Estimated by a model fitted to DFT

## beta-gallium oxide, Si_O–Be_i complex
ML-HSE06 hybrid DFT results
complex binding energy (Si_O^{0} + Be_i^{+2} ⇌ (Si_O–Be_i)^{+2}, > 0 is attractive): 0.41 eV

## platinum, Vac_Pt-mediated Nb_Pt diffusion
ML-predicted r2SCAN meta-GGA results
migration barrier: 1.5 eV

## cubic diamond (carbon), Si_C–Cu_i complex
estimated HSE06 hybrid DFT results
complex binding energy (neutral pair from neutral constituents, > 0 is attractive): 0.18 eV

## cubic scandium oxide (space group No. 206), Ge_Sc–Ge_Sc complex
ML-predicted HSE06 hybrid DFT results
complex binding energy (Ge_Sc^{-3} + Ge_Sc^{-1} ⇌ (Ge_Sc–Ge_Sc)^{-4}, > 0 is attractive): -0.13 eV

## molybdenite (molybdenum disulfide) (space group No. 194), Se_S–Co_i complex
ML-estimated HSE06 hybrid DFT results
complex binding energy (Fermi level at the valence band maximum, > 0 is attractive): -0.06 eV

## IGZO (space group No. 10), Al_Ga–Mn_Ga complex, compositionally ordered alloy
ML-predicted HSE06 hybrid DFT results
complex binding energy (Al_Ga^{0} + Mn_Ga^{+1} ⇌ (Al_Ga–Mn_Ga)^{+1}, > 0 is attractive): 0.07 eV

## θ-alumina (space group No. 12), Be_Al–Ta_Al complex
ML-estimated HSE06 hybrid DFT results
complex binding energy (Be_Al^{-1} + Ta_Al^{+2} ⇌ (Be_Al–Ta_Al)^{+1}, > 0 is attractive): 1.26 eV

## gallium nitride, Cu_i–F_i complex
ML-HSE06 hybrid DFT results
complex binding energy (Cu_i^{+1} + F_i^{-1} ⇌ (Cu_i–F_i)^{0}, > 0 is attractive): 0.92 eV

## hexagonal lanthanum oxide, N_O–Sc_La complex
ML-predicted HSE06 hybrid DFT results
complex binding energy (N_O^{+2} + Sc_La^{0} ⇌ (N_O–Sc_La)^{+2}, > 0 is attractive): 0.75 eV

## GaP (space group F-43m), Mn migration by the vacancy mechanism, zinc-blende, on Ga's site, paired with a vacancy of Ga, charge -2
ML-r2SCAN meta-GGA results
migration barrier: 2.14 eV

## HfSiO4 (space group I41/amd), W migration by the interstitial mechanism, zircon-type, charge +3
estimated r2SCAN meta-GGA results
migration barrier: 1.11 eV

## α-quartz germanium dioxide (space group No. 152), Hf_Ge–Mg_Ge complex
surrogate HSE06 hybrid DFT results
complex binding energy (Hf_Ge^{0} + Mg_Ge^{-1} ⇌ (Hf_Ge–Mg_Ge)^{-1}, > 0 is attractive): 0.55 eV